Machine-learning estimates, not calculations

Q: What does surrogate r2SCAN+rVV10 give for α2-Ti3Al(0001) on cubic BaSnO3(100) (remark: this method failed a lab check: work of separation)?
A: The ideal work of separation is 3.84 J/m2.

Task: estimate the surrogate r2SCAN+rVV10 result for fcc Pb(111) on orthorhombic Fe3Al2Si4(001).
Answer: ideal work of separation 2.1 J/m2

Q: What does surrogate r2SCAN+rVV10 give for α-Pt2Si(101) on hexagonal PdTe(10-11)?
A: The ideal work of separation is 1.94 J/m2.

Task: estimate the surrogate r2SCAN+rVV10 result for P-6m2 TaN(10-11) on P4/mmm CoPt(100).
Answer: ideal work of separation 4.88 J/m2

Q: What does surrogate r2SCAN+rVV10 give for rhombohedral AlF3(0001) on trigonal AlPO4(0001)?
A: The ideal work of separation is 2.97 J/m2.

Task: estimate the surrogate r2SCAN+rVV10 result for orthorhombic IrGe(001) on hexagonal InN(11-20) (remark: this method failed a lab check: work of separation).
Answer: ideal work of separation 2.11 J/m2

Task: estimate the surrogate r2SCAN+rVV10 result for hexagonal SrPd5(11-21) on bcc Mo(110).
Answer: ideal work of separation 3.91 J/m2

Task: estimate the surrogate r2SCAN+rVV10 result for tetragonal Nb5Ge3(110) on orthorhombic MgSiN2(010) (remark: this method failed a lab check: work of separation).
Answer: ideal work of separation 2.51 J/m2